Neural-network predictions for known or invented materials (not calculations)

- Mg2Co3Ga (P63/mmc): ML-r2SCAN shear modulus 62 GPa
- KLiAl2Te2S2 (C2/c): ML-r²SCAN+rVV10 shear modulus 11 GPa
- Sr2Cu4Sn5 (Cm): ML-r2SCAN shear modulus 29 GPa
- Sr2LaBiSe5 (Cmc21): ML-r²SCAN+rVV10 shear modulus 24 GPa
- Y4Lu2Cu4WO18 (Cm): ML-r2SCAN shear modulus 76 GPa
- MgNiO2 (C2/m): ML-r²SCAN+U+rVV10 shear modulus 121 GPa
- Y3Hf9Zr8N19 (C2/m): ML-r2SCAN shear modulus 158 GPa
- Sn3WO6 (R3): ML-r2SCAN shear modulus 15 GPa
- Mg12Mn3AlSe16 (R3m): ML-r2SCAN shear modulus 18 GPa
- Mn2NiP2 (P-4m2): ML-r2SCAN shear modulus 58 GPa
- CaNi4Si2 (P42/mnm): ML-r2SCAN shear modulus 69 GPa
- Tl2Ag2P2Se6 (C2/m): ML-r2SCAN shear modulus 8 GPa
- SrAl3Si3AgPd (I4/mmm): ML-r2SCAN shear modulus 44 GPa
- RbCuSiS3 (C2/m): ML-PBEsol shear modulus 7 GPa
- HoAl4Cu3Si6Pt2 (P3m1): ML-r2SCAN shear modulus 57 GPa
- Sr18Ca2Co3Cu (I-42m): ML-r2SCAN shear modulus 8 GPa